Values estimated by a neural network for known or invented materials (not first-principles results):

crystal & symmetry & case & theory & result \\
\hline
Ga$_3$TlP$_4$ & P$\bar{4}$3m & at 300 K & ML-r2SCAN meta-GGA & lattice thermal conductivity without isotope scattering 34 W/m·K \\
Zr$_9$GeSe$_{10}$S$_{10}$ & P$\bar{3}$1c & - & ML-r²SCAN+rVV10 & Tr(κ$_L$)/3 of the isotopically pure material at 300 K (BTE, r2SCAN functional) 3.7 W/m·K \\
BaAgPO$_4$ & Pca2$_1$ & temperature: 300 & ML-r2SCAN meta-GGA & Tr(κ$_L$)/3 of the isotopically pure material at 300 K (BTE, r2SCAN functional) 0.87 W/m·K \\
C$_{34}$H$_{30}$N$_4$S$_2$ & P$\bar{1}$ & - & ML-r2SCAN meta-GGA & Tr(κ$_L$)/3 of the isotopically pure material at 300 K (BTE, r2SCAN functional) 1.59 W/m·K \\
Ca$_4$OI$_6$ & P6$_3$mc & at 300 K & ML-r2SCAN meta-GGA & lattice thermal conductivity without isotope scattering 0.59 W/m·K \\
LiSr$_3$Ti$_5$Ta$_3$O$_{21}$ & Cmc2$_1$ & - & ML-r2SCAN meta-GGA & Tr(κ$_L$)/3 of the isotopically pure material at 300 K (BTE, r2SCAN functional) 2.10 W/m·K \\
Mg$_3$Al$_2$Se$_6$ & R$\bar{3}$m & temperature: 300 & ML-r²SCAN+rVV10 & Tr(κ$_L$)/3 of the isotopically pure material at 300 K (BTE, r2SCAN functional) 4.9 W/m·K \\
BeSiAsP & Cc & - & ML-r²SCAN+rVV10 & Tr(κ$_L$)/3 of the isotopically pure material at 300 K (BTE, r2SCAN functional) 85 W/m·K \\
BiIn$_2$Te$_4$ & P4/nnc & at 300 K & ML-r2SCAN meta-GGA & lattice thermal conductivity without isotope scattering 1.29 W/m·K \\
In$_2$TeSe$_2$ & Immm & - & ML-r2SCAN meta-GGA & Tr(κ$_L$)/3 of the isotopically pure material at 300 K (BTE, r2SCAN functional) 1.77 W/m·K \\
Ba2EuAgHf4O12 & P2 & temperature: 300 & ML-r2SCAN meta-GGA & Tr(κ$_L$)/3 of the isotopically pure material at 300 K (BTE, r2SCAN functional) 1.99 W/m·K \\
TlTaF$_6$ & P2/c & at 300 K & ML-r2SCAN meta-GGA & lattice thermal conductivity without isotope scattering 0.55 W/m·K \\
rubidium chromate & Pnma & - & ML-r2SCAN meta-GGA & Tr(κ$_L$)/3 of the isotopically pure material at 300 K (BTE, r2SCAN functional) 0.64 W/m·K \\
Mg5P6 & C2/m & temperature: 300 & ML-r2SCAN meta-GGA & Tr(κ$_L$)/3 of the isotopically pure material at 300 K (BTE, r2SCAN functional) 3.7 W/m·K \\
CsZnTe & C2/m & at 300 K & ML-r²SCAN+rVV10 & lattice thermal conductivity without isotope scattering 0.80 W/m·K \\
Mg13Cd3Se2O14 & I-42m & at 300 K & ML-r2SCAN meta-GGA & lattice thermal conductivity without isotope scattering 13.3 W/m·K \\
BaSrSi2O6 & F222 & at 300 K & ML-r²SCAN+U & lattice thermal conductivity without isotope scattering 1.76 W/m·K \\
LuBiCd$_2$O$_6$ & R$\bar{3}$ & at 300 K & ML-r²SCAN+U & lattice thermal conductivity without isotope scattering 3.5 W/m·K \\
NaAgIn$_2$Se$_2$S$_2$ & R$\bar{3}$m & at 300 K & ML-r2SCAN meta-GGA & lattice thermal conductivity without isotope scattering 1.17 W/m·K \\
Rb2NiO2 & I4/mmm & at 300 K & ML-r²SCAN+U & lattice thermal conductivity without isotope scattering 2.19 W/m·K \\
In$_2$UO$_6$ & P4$_2$/mnm & - & ML-r2SCAN meta-GGA & Tr(κ$_L$)/3 of the isotopically pure material at 300 K (BTE, r2SCAN functional) 11.2 W/m·K \\
TiNbO3(PO4) & Pc & at 300 K & ML-r2SCAN meta-GGA & lattice thermal conductivity without isotope scattering 2.83 W/m·K \\
Sr3SbN & P63/mmc & at 300 K & ML-r²SCAN+rVV10 & lattice thermal conductivity without isotope scattering 2.76 W/m·K \\
Sr$_3$PbZr$_4$(AsO$_4$)$_8$ & C2 & temperature: 300 & ML-r2SCAN meta-GGA & Tr(κ$_L$)/3 of the isotopically pure material at 300 K (BTE, r2SCAN functional) 0.76 W/m·K \\
beryllium nitride & Ia$\bar{3}$ & - & ML-r2SCAN meta-GGA & Tr(κ$_L$)/3 of the isotopically pure material at 300 K (BTE, r2SCAN functional) 44 W/m·K \\
Hf$_3$Be$_2$Hg$_4$C$_3$N$_{12}$ & P$\bar{6}$m2 & temperature: 300 & ML-r2SCAN meta-GGA & Tr(κ$_L$)/3 of the isotopically pure material at 300 K (BTE, r2SCAN functional) 4.2 W/m·K \\
Mn2FeMoO6 & Pna2_1, orthorhombic & 300 K & ML-r²SCAN+U & lattice thermal conductivity without isotope scattering 2.67 W/m·K \\
C7H6N4O4 & P-1 & temperature: 300 & ML-r2SCAN meta-GGA & Tr(κ$_L$)/3 of the isotopically pure material at 300 K (BTE, r2SCAN functional) 1.65 W/m·K \\
NiHfWO6 & P4_2nm & temperature: 300 & ML-r2SCAN meta-GGA & Tr(κ$_L$)/3 of the isotopically pure material at 300 K (BTE, r2SCAN functional) 5.7 W/m·K \\
Ga3AsS3 & Pm & at 300 K & ML-r²SCAN+rVV10 & lattice thermal conductivity without isotope scattering 11.9 W/m·K \\
AlSiTe3 & I-4 & at 300 K & ML-r2SCAN meta-GGA & lattice thermal conductivity without isotope scattering 3.9 W/m·K \\
CdCuO$_2$ & Cmmm & at 300 K & ML-r2SCAN meta-GGA & lattice thermal conductivity without isotope scattering 12.5 W/m·K \\